Approximate values from a learned model (not first-principles results):

formula  functional  remark  elastic modulus (E) [GPa]
glassy Ga0.2Ge0.43As0.37  ML-r2SCAN+rVV10  a learned potential made the glass  66
glassy In0.77Zn0.15Ge0.08O1.465  ML-r2SCAN+rVV10  a learned potential made the glass  105
glassy AlOxNy (O:N = 66:34)  ML-r2SCAN+rVV10  a learned potential made the glass  190
melt-quenched amorphous Zr0.57Ca0.43  ML-DFT (r2SCAN)  a learned potential made the glass; the modulus is about 15% above a fully relaxed glass's  31.3
melt-quenched amorphous Fe0.75Hf0.06P0.19  ML-DFT (r2SCAN)  a learned potential made the glass; the modulus is about 15% above a fully relaxed glass's  146
amorphous Si72Zr28 oxide  ML-r2SCAN+rVV10  a learned potential made the glass  69
melt-quenched amorphous Co–Fe (80 at.% Co and 20 at.% Fe)  ML-DFT (r2SCAN)  a learned potential made the glass; the modulus is about 15% above a fully relaxed glass's  161
glassy Mg0.62Zr0.3Ti0.08O1.38  ML-r2SCAN+rVV10  a learned potential made the glass  129
amorphous Ge48As25S21Te6  ML-r2SCAN+rVV10  a learned potential made the glass  44.2
glassy In0.68Si0.22Ga0.1O1.61  ML-r2SCAN+rVV10  a learned potential made the glass  98
amorphous Ge59Ti24Se17  ML-r2SCAN+rVV10  a learned potential made the glass  79
melt-quenched amorphous Ta0.57Fe0.23P0.2  ML-DFT (r2SCAN)  a learned potential made the glass; the modulus is about 15% above a fully relaxed glass's  173